Machine-learning estimates, not calculations

* P63/mmc Zr(0001) on Pnma SrCaGe(001): estimated r2SCAN+rVV10 (remark: this method failed a lab check: work of separation) work of separation 1.71 J/m²
* Fd-3m HfMo2(111) on P-3m1 Hf2N2S(0001): estimated r2SCAN+rVV10 (remark: this method failed a lab check: work of separation) work of separation 3.11 J/m²
* NbRu(101) [P4/mmm]/RbN₃(001) [I4/mcm]: estimated r2SCAN+rVV10 (remark: this method failed a lab check: work of separation) work of separation 1.91 J/m²
* Hf(101̄0) [P6₃/mmc]/YAlO₃(100) [Pnma]: estimated r2SCAN+rVV10 (remark: this method failed a lab check: work of separation) work of separation 2.52 J/m²
* HoRh(110) [Pm3̄m]/Hf₅Ge₃(101̄0) [P6₃/mcm]: estimated r2SCAN+rVV10 work of separation 3.31 J/m²
* BaAgP(101̄0) [P6₃/mmc]/BN(0001) [P6₃/mmc]: estimated r2SCAN+rVV10 work of separation 0.29 J/m²
* ThRh₃(111) [Pm3̄m]/BaMg₂Bi₂(0001) [P3̄m1]: estimated r2SCAN+rVV10 (remark: this method failed a lab check: work of separation) work of separation 1.95 J/m²
* P63/mcm Nb5N6(0001) on P-31m PbSb2O6(11-20): estimated r2SCAN+rVV10 (remark: this method failed a lab check: work of separation) work of separation 3.43 J/m²
* Pnma Nb2C(100) on Fm-3m HfC(100): estimated r2SCAN+rVV10 work of separation 2.55 J/m²
* Fm-3m Ac(111) on P63/mmc Zr(0001): estimated r2SCAN+rVV10 work of separation 2.3 J/m²
* LiPd(101̄1) [P6̄m2]/Ag₂GeS₃(100) [Cmc2₁]: estimated r2SCAN+rVV10 (remark: this method failed a lab check: work of separation) work of separation 1.45 J/m²
* Ta₄AlC₃(0001) [P6₃/mmc]/ZrO₂(111) [Fm3̄m]: estimated r2SCAN+rVV10 (remark: this method failed a lab check: work of separation) work of separation 1.82 J/m²
* P63/mmc InGaO3(0001) on P3m1 CuScS2(11-20): estimated r2SCAN+rVV10 work of separation 1.14 J/m²
* ZnF₂(100) [P4₂/mnm]/ZnO₂H₂(001) [P2₁2₁2₁]: estimated r2SCAN+rVV10 work of separation 1.21 J/m²
* PbTe(110) [Fm3̄m]/HfSe₂(0001) [P3̄m1]: estimated r2SCAN+rVV10 work of separation 0.35 J/m²
* W₂C(101) [Pbcn]/TbVO₄(100) [I4₁/amd]: estimated r2SCAN+rVV10 (remark: this method failed a lab check: work of separation) work of separation 2.15 J/m²